Surrogate-model predictions

[estimated r²SCAN+rVV10] tetragonal AgLaOS(001)/tetragonal SrS2(112) junction: work of separation W_sep = 1.06 J/m^2
[estimated r²SCAN+rVV10] orthorhombic W2C(010)/L12 VIr3(111) junction: work of separation W_sep = 5.47 J/m^2
[estimated r²SCAN+rVV10] Pm-3m MgPd(110) on Pm-3m PdCu3(100): work of separation W_sep = 2.86 J/m^2
[estimated r²SCAN+rVV10] fcc Au(110)/cubic SrF2(111) junction (remark: this method failed a lab check: work of separation): work of separation W_sep = 0.49 J/m^2